# Learned estimates of DFT results (not simulated directly)

[ML-r2SCAN+rVV10] amorphous SiC (atomic ratio Si:C = 7:93, mass density 3.203 g cm⁻³) (remark: a learned potential made the glass): Young's modulus E = 636 GPa
[ML-r2SCAN+rVV10] amorphous Si39Ga34Ni27 oxynitride with 47% N (remark: a learned potential made the glass): Young's modulus E = 132 GPa
[ML-r2SCAN+rVV10] amorphous Nb-Si-C (32 at.% Si and 12 at.% C, balance Nb, mass density 2.861 g cm⁻³) (remark: a learned potential made the glass): Young's modulus E = 245 GPa
[ML-r2SCAN+rVV10] amorphous Nb43Sc26W16Si15 oxide (remark: a learned potential made the glass): Young's modulus E = 67 GPa